formula; symmetry; case; theory; remark; result
Nb10Ga3Hg18O36; Fm-3m; -; ML-r2SCAN; -; zero-point energy (ZPE) 54.2 meV/atom
Be4 F18 K1 Rb6 Sc1; P2_1/c, no. 14; -; ML-r2SCAN; -; electronic polarizability α_e 26.2 Å³ per formula unit
Ga4 Ru2 Sc3; C2/m, no. 12; -; ML-r2SCAN; -; ε_2 at 2 eV excluding the intraband (Drude) term 20.4
In1 K2 O4 Tl1; I-4, no. 82; -; ML-HSE06; -; predicted E_g^dir 2.46 eV
Rb2Pt(CN)4; Imma; O on N's site; ML-r2SCAN with HSE06 band edges; further charges may be stable; (+1/0) donor level below the conduction band 0.94 eV
Ag1 Mo2 O3 S4 Ta1; P-6m2, no. 187; -; ML-r2SCAN+rVV10 shifted to the HSE06 gap; -; refractive index in the long-wavelength limit 3.10
Cu1 Ga1 Si2 Ti1; P-1, no. 2; -; ML-r2SCAN; -; ε_2 at 3 eV excluding the intraband (Drude) term 20.2
Bi1 In3 S4; Cc, no. 9; Sn substituting for In, in the growth that favours it most; ML-r2SCAN+rVV10 with HSE06 band edges; further charges may be stable; formation energy at the VBM for charge state 0 0.38 eV
C15 NdPt2(110) grown on trigonal SiO2(01-11); -; -; ML-r2SCAN+rVV10; -; interface dipole potential step ΔV -2.24 eV
Ni2 P3 Rh1 Zr3; P-6m2, no. 187; -; ML-r2SCAN+rVV10; -; energy gain of the FM state over the most stable alternative spin configuration 2 meV per magnetic atom
Rb2Ti3O7; P-1; at 300 K; ML-r2SCAN; -; median phonon lifetime (heat-carrying modes) 2.91 ps
natrochalcite-type NaNi2Mo2O10H3; -; -; ML-r2SCAN+U shifted to the HSE06 gap; -; V_d 26.9
Sr6NiSn; P4/mmm; -; ML-r2SCAN; -; plasma frequency along the direction where it is lowest 1.68 eV
Sc2SnNb6Cl18; R-3; -; ML-r2SCAN+U; -; electron effective mass in the ab plane 23.8 mₑ
Cu2 In1 Y6; Immm, no. 71; -; ML-r2SCAN; -; absorption cross section per particle volume (C_abs/V) for a small sphere immersed in water, 700 to 1350 nm 5.63 μm²/μm³
Dy2O3; Pnma; -; ML-r2SCAN; -; largest phonon DOS gap 7 cm⁻¹